a-HfO2-Ta2O5-SiO2-SrO (21.2 mol% Ta2O5, 19.4 mol% SiO2 and 7.3 mol% SrO, balance HfO2); ML-r2SCAN (remark: a learned potential made the glass); ε_s 15
amorphous Ta2O5/HfO2-doped WO3 (15.6 mol% Ta2O5 and 5.8 mol% HfO2); ML-r2SCAN (remark: a learned potential made the glass); ε_s 13